Estimates, from a fitted model

# ML-estimated Debye temperature [K]; ML-estimated ΔH_f [eV/atom]; ML-estimated bulk modulus [GPa]
LaAlMg4, 320, -0.21, 46
AlRu2W, 390, -0.40, 280
Mg(FeSn)6, 340, -0.05, 110
K5Pb2O6, 250, -1.43, 42
AlCo3Ni, 440, -0.28, 170
CdCu3Ru4O12, 480, -1.06, 230
Y3Ni2B2N3, 440, -1.27, 160
LuOs3Ta2, 280, -0.39, 260
Mn3.5Si0.5, 460, -0.17, 120
Al50Fe35Pb15, 360, -0.17, 110
HfAs2Rh2, 290, -0.79, 160
MgSc2Ge2, 430, -0.79, 80
HoAlZn, 330, -0.51, 75
Ta3V2Pb3S10, 200, -0.99, 68
C2/m BaV(PO4)2, 420, -2.79, 62
Sb2IrPd2, 220, -0.44, 140